Estimates, from a fitted model

Columns: ML-estimated atomic volume [Å³]; ML-estimated thermal conductivity [W/(m K)]; ML-estimated compression modulus [GPa]
Cs$_{2}$Ir$_{3}$As$_{3}$O$_{13}$: 16.16 3.05 47.5
SrY2Si3S10: 22.3 1.07 48.1
RbB$_{3}$H$_{12}$N$_{1.85}$S$_{0.15}$: 10.19 1.74 12.7
RuH$_{9}$C$_{4}$CuO$_{3}$: 9.49 1.66 18.2
Sr-Pd compound Sr$_{6}$Pd$_{23}$: 18.41 41.4 116
Ba$_{3}$V$_{12}$Lu$_{4}$Sc$_{2}$O$_{28}$: 11.78 2.94 155
copper indium cerium sulfide (CuIn$_{0.06}$Ce$_{0.94}$S$_{2}$) (I$\bar{4}$2d): 20.4 1.36 76
YbH$_{2}$NO$_{5}$: 10.11 2.25 51
RbAlSiS$_{4}$: 25.8 1.36 21.2
tantalum arsenide (Ta$_{3}$As$_{4}$): 18.56 5.1 126
strontium tantalum ruthenium sulfide (Sr$_{2}$TaRuS$_{6}$) (Cmcm): 21.2 1.04 71
zinc aluminum yttrium selenide (ZnAl$_{1.5}$Y$_{0.5}$Se$_{4}$): 24.2 1.21 47.1
Cu$_{3}$Sb$_{2}$Tm$_{3}$: 20.3 19.7 88
CeNiGeBr: 21.9 2.92 57
RbNiSO$_{4}$F: 14.03 2.23 46.5
ytterbium beryllium antimonide (Yb$_{2}$BeSb$_{2}$): 25.1 1.59 55
manganese tantalum tungsten oxide (MnTa$_{2}$WO$_{9}$): 11.92 2.00 154
chromium tin telluride (CrSnTe$_{3}$): 28.8 1.20 33.2
SeMoO$_{5}$: 14.14 2.21 34.5
lanthanum oxide (LaO): 17.13 42.8 129
Rb$_{2}$MgCr$_{4}$H$_{4}$S$_{16}$: 21.7 1.30 19.4
Si$_{6}$Ge$_{3}$H$_{14}$N$_{2}$O$_{6}$: 12.81 2.39 16.2
zinc tin palladium fluoride (ZnSn$_{2}$PdF$_{10}$): 14.13 1.57 47.1
CeGaSb2: 27.3 1.98 67